Approximate values from a learned model (not calculations).

When orthorhombic K2CdH4 (space group Pnma) is calculated with ML-r²SCAN, the valence-band hole effective mass is 2.43 m₀.
When triclinic Ba3SrCa2Zn3W3O18 (space group P-1) is calculated with ML-r2SCAN+U, the valence-band hole effective mass is 2.82 m₀.
When triclinic ordered Cs0.5K1.5Mg0.75Zn0.25TiS4 (space group P-1) is calculated with an ML model of a calculation of effective masses (r2SCAN on HSE06's structure, without spin-orbit coupling), the average hole effective mass is 6.2 m₀.
When Co(SO4)F (space group P-1) is calculated with ML-r2SCAN+U, the valence-band hole effective mass is 5.2 m₀.
When orthorhombic Y2RhSbO7 (space group Imma) is calculated with ML-r²SCAN, the valence-band hole effective mass is 1.65 m₀.
When monoclinic Ca6Ge2SeBr4O7 (space group C2/c) is calculated with ML-r²SCAN, the valence-band hole effective mass is 3.23 m₀.
We ran ML-HSE06 with spin-orbit coupling where it matters, averaged at 300 K, over all directions on hexagonal YGaSe3 (space group P61) and found that its average hole effective mass (HSE06) is 1.15 m₀.
We ran ML-r2SCAN+rVV10 on NaTlCeCl6 (space group P-31c) and found that its valence-band hole effective mass is 1.56 m₀.
We ran ML-r²SCAN on trigonal ZnGa4Se5 (space group P-3m1) and found that its valence-band hole effective mass is 0.50 m₀.
We ran ML-r2SCAN+U+rVV10 on monoclinic Mg8CoSn8F34 (space group C2) and found that its valence-band hole effective mass is 7.4 m₀.
We ran ML-r²SCAN on orthorhombic TlAcTeO6 (space group Cmc21) and found that its valence-band hole effective mass is 4.5 m₀.
When Rb4FeO4 (space group P42/nmc) is calculated with ML-r2SCAN+rVV10, the valence-band hole effective mass is 11.9 m₀.
We ran ML-r2SCAN+rVV10 on monoclinic MnScAgSe3 (space group P21/m) and found that its valence-band hole effective mass is 0.92 m₀.
We ran ML-r2SCAN+rVV10 on trigonal Ge2Te3 (space group P-3) and found that its valence-band hole effective mass is 0.86 m₀.
When orthorhombic Tm4O4Se3 (space group Amm2) is calculated with ML-r2SCAN+rVV10, without spin-orbit coupling, averaged at 300 K, over all directions, the average hole effective mass is 0.48 m₀.
We ran ML-r2SCAN+U on trigonal ZnMgPdF6 (space group P-31c) and found that its valence-band hole effective mass is 12.7 m₀.
We ran ML-r2SCAN+U+rVV10 on Rb2SrMnCl6 (space group Fm-3m) and found that its valence-band hole effective mass is 3.6 m₀.
We ran ML-r2SCAN+rVV10 on monoclinic LiAsSeS (space group Cc) and found that its valence-band hole effective mass is 0.63 m₀.
We ran ML-r2SCAN+rVV10 on monoclinic Ba2TeSe4 (space group P21/m) and found that its valence-band hole effective mass is 0.80 m₀.
We ran ML-r²SCAN on trigonal Be2AlO2N (space group P3m1) and found that its valence-band hole effective mass is 1.41 m₀.
When C6H8Mn3O10P2 (space group P21/c) is calculated with ML-r2SCAN+rVV10, the valence-band hole effective mass is 18.8 m₀.
When hexagonal CsLiMgH4 (space group P-6) is calculated with ML-r²SCAN, the valence-band hole effective mass is 1.73 m₀.
We ran ML-r²SCAN on orthorhombic CsMgRhF6 (space group Imma) and found that its valence-band hole effective mass is 6.4 m₀.
We ran ML-r²SCAN on CaBi2PdO6 (space group R3) and found that its valence-band hole effective mass is 3.7 m₀.